Approximate values from a learned model for materials that may not exist:

ML-r²SCAN+U run on NaV2O5 (Pmn21) finished: vibrational free energy at 200 K = 60.4 meV/atom
ML-r2SCAN run on Co6LuGe6 (Fmmm) finished: interband part of Im ε(ω) at a photon energy of 1.5 eV = 22.0
ML-r2SCAN run on Rh2TbB2C (I4/mmm) finished: elastic stiffness constant C33 = 328 GPa
ML-r2SCAN run on LiNd2OsO6 (P21/c), at 300 K finished: tunnelling contribution as a percentage of thermal conductivity = 9.9
ML-r2SCAN run on aluminum hydroxide (R-3) finished: effective electron mass in the c direction = 0.46 m0
ML-r²SCAN+rVV10 run on Eu4OCl6 (P63mc), evaluated at temperature T = 300 K finished: cutoff frequency for 50% of the phonon heat transport = 25.9 cm^-1
ML-r2SCAN run on V2LaYO8 (I-4m2) finished: polaron effective mass mp* (holes) = 12.3 m0
ML-r2SCAN run on ZrCu2Ga3 (Cmmm) finished: ZPVE = 28.3 meV/atom
ML-r2SCAN run on La2Ge4Al3 (Cmce) finished: solar-weighted absorptance of an optically thick sample = 37.0 %
ML-r²SCAN+rVV10 run on MgTl6S4 (P63mc) finished: effective electron mass in the c direction = 0.54 m0
ML-r²SCAN+rVV10 run on Cs3HIBr (P212121) finished: density of states effective mass for electrons = 0.70 m0
ML-r²SCAN+rVV10 run on Sr3GeI2 (C2/m) finished: volume = 37.9 Å³/atom
ML-r²SCAN+SOC run on K2SeF6 (P31c) finished: VB spin splitting = 0.10 meV
ML-r2SCAN run on MoTiGe (Pnma) finished: ZPVE = 39.1 meV/atom
ML-r2SCAN run on Al3Dy12P (Pmmm) finished: vF,rms = 2.25 ×10⁵ m/s
ML-r2SCAN run on GaFe4Pd5 (P6222) finished: Curie–Weiss temperature = 932 K